Surrogate-model predictions

crystal  functional  remark  work of separation W_sep [J m⁻²]
Ca₂AsI(101̄4) with an Al(100) overlayer  surrogate r2SCAN+rVV10  this method failed a lab check: work of separation  0.71
Cmce CoGe2(110) on I-42d ZnSiAs2(101)  surrogate r2SCAN+rVV10  this method failed a lab check: work of separation  1.54
rhombohedral LaAlO₃(0001) with a TaB₂(0001) overlayer  surrogate r2SCAN+rVV10  this method failed a lab check: work of separation  1.25
P6/mmm LaGa2(0001) on Pm-3m CsBr(110)  surrogate r2SCAN+rVV10  this method failed a lab check: work of separation  0.46
KTbS₂(0001) with a Rh(100) overlayer  surrogate r2SCAN+rVV10  this method failed a lab check: work of separation  0.52
Se(101̄0) with a SrZn₂P₂(101̄1) overlayer  surrogate r2SCAN+rVV10  -  0.45
Pm-3n Nb3Te(111) on Pm-3m NbIr3(100)  surrogate r2SCAN+rVV10  -  4.87
ZnIn₂Te₄(100) with a MgGeAs₂(001) overlayer  surrogate r2SCAN+rVV10  -  1.23